{"compound": "amorphous Si64Y36 oxynitride with 32% N", "method": "ML-r²SCAN+rVV10", "remark": "a learned potential made the glass", "density [g/cm³]": 3.72}
{"compound": "melt-quenched amorphous Sb42Te36Se22", "method": "ML-r²SCAN+rVV10", "remark": "a learned potential made the glass", "density [g/cm³]": 5.66}
{"compound": "melt-quenched amorphous 71.6SiO2·13.6Ta2O5·14.8TiO2", "method": "ML-r²SCAN+rVV10", "remark": "a learned potential made the glass", "density [g/cm³]": 3.69}
{"compound": "a-Fe73Co16B11", "method": "ML-DFT (r2SCAN)", "remark": "a learned potential made the glass", "density [g/cm³]": 7.67}
{"compound": "a-Au39Ni38P23", "method": "ML-DFT (r2SCAN)", "remark": "a learned potential made the glass", "density [g/cm³]": 12.15}
{"compound": "melt-quenched amorphous 65.2Y2O3·13.4Nb2O5·21.4SiO2", "method": "ML-r²SCAN+rVV10", "remark": "a learned potential made the glass", "density [g/cm³]": 4.94}
{"compound": "melt-quenched amorphous Al0.57Si0.32Zr0.11O0.686N0.686", "method": "ML-r²SCAN+rVV10", "remark": "a learned potential made the glass", "density [g/cm³]": 3.39}
{"compound": "melt-quenched amorphous 98ZrO2·2La2O3", "method": "ML-r²SCAN+rVV10", "remark": "a learned potential made the glass", "density [g/cm³]": 5.56}
{"compound": "amorphous Sn74Zn15Sc11 oxide", "method": "ML-r²SCAN+rVV10", "remark": "a learned potential made the glass", "density [g/cm³]": 6.24}
{"compound": "amorphous Zr77Co23 oxynitride with 29% N", "method": "ML-r²SCAN+rVV10", "remark": "a learned potential made the glass", "density [g/cm³]": 5.63}
{"compound": "melt-quenched amorphous 89.5SiO2·10.5Y2O3", "method": "ML-r²SCAN+rVV10", "remark": "a learned potential made the glass", "density [g/cm³]": 2.81}
{"compound": "melt-quenched amorphous Ti62In4Se34", "method": "ML-r²SCAN+rVV10", "remark": "a learned potential made the glass", "density [g/cm³]": 5.02}